README: all listed values are machine-learned estimates of what the stated method would give and should not be cited as calculations or measurements. Some random noise has been added.

The estimated r2SCAN data give the interface segregation energy (referenced to the dopant inside the semiconductor, negative if the best interface site attracts it) for one Sc atom in an interstitial position at the Si(001) face beneath a layer of amorphous Ta0.6Si0.4O2.3 (remark: an idealized interface; a learned potential made the glass) as -2.9 eV.
For a system consisting of the O monovacancy next to Bi substituting for O in rhombohedral LaAlO3 (remark: all defects neutral), the estimated HSE06 binding energy is 3.9 eV.
For reference, the estimated r2SCAN+rVV10 relaxed interfacial work of separation for a film of Pb(001) on FeSi-type RhSi(110) with H impurities at 1.2e15 cm⁻² at the interface (remark: this method has passed no lab check, and failed one on pairs that react) is 0.54 J/m2.
System: K(110)/calcium hexaboride-type YB6(111) with Cl at 4.8 atoms per nm² between film and substrate (remark: this method has passed no lab check, and failed one on pairs that react); functional: estimated r2SCAN+rVV10; impurity-modified work of separation: 1.1 J/m².
The estimated r2SCAN number for the segregation energy per dopant atom of a single Nb interstitial at the Ge(001) face beneath a layer of V3Si (remark: an idealized interface) is about -3.0 eV.
For the Au(111)/KCl(001) (rock salt structure) boundary decorated with 5.1 atoms of F per square nanometre (remark: not checked against measurements), the film-substrate work of separation (including relaxation, with the impurity remaining on the surface where it is more stable) expected from estimated r2SCAN is 0.43 J/m².
The estimated r2SCAN+rVV10 relaxed work of separation for B-ended VB2(0001) (aluminium diboride structure) covered first with 5.8e14 atoms/cm² of Ti and then with Pb(111) (remark: this method has passed no lab check, and failed one on pairs that react) is 2.3 J/m².
Result for the IrGa/Si(111) interface with one Mg atom in place of a host Si atom (remark: an idealized interface), estimated r2SCAN level, segregation energy (minimum dopant energy over interface sites minus its energy within the semiconductor): about -3.48 eV.
Using estimated HSE06, we find that the neutral-pair binding energy for Sr on the Si sublattice and the Ga-on-Ge substitution in adjacent positions in the SiGe lattice is about 0.8 eV.
